Estimates, from a fitted model

# ML-estimated transverse sound speed [m/s]; ML-estimated bulk modulus [GPa]; ML-estimated highest phonon frequency [meV]; ML-estimated formation enthalpy [eV/atom]
Mo0.97S0.03 = 3309 260 37 -0.03
Ir2Sb2ZnZr = 2242 140 29 -0.62
LuBr3 = 1379 18 26 -2.1
FeV3TiNa2O12 [P213, no. 198] = 3212 80 120 -2.4
HoCrSi = 2932 90 41 -0.58
K8Zn14.9Cu3.1Sb28 = 1930 39 27 -0.27
ZnZr3N2 = 3796 180 67 -1.4
MnAg2C = 2137 100 79 0.27
Ga4Se3 = 2211 41 35 -0.59
CdSc6Te2 [P-62m, no. 189] = 2807 67 32 -0.76
KFe0.25Ga0.75Cl4 = 1647 15 46 -1.7
PtPrY = 1595 75 21 -0.9
Ni2.99Mg0.01Fe1.94Al0.06Si3O12 = 4280 170 120 -2.2
Na3.8Li0.2ReN3 = 2516 44 110 -0.41
GeRu3 = 2996 260 30 -0.09
CoAgSb = 2114 100 28 -0.02
Sn3Zr5O [P63/mcm, no. 193] = 2970 120 50 -1.2
TiGdHO3 = 3256 120 160 -2.9
Nb7La8O22 = 3237 170 83 -3.3
CuLu3SiSe7 = 2074 66 50 -1.4
ScAgS2 = 2375 69 42 -1.4
WFeZr = 2507 190 38 -0.15
CrCuCdSe3 = 1991 66 34 -0.58
Sc2AlC0.65N0.35 = 5050 110 79 -0.9